* NbLiO₃ [Pm-3m]: ML-r²SCAN shifted to the HSE06 gap 589 nm refractive index 2.38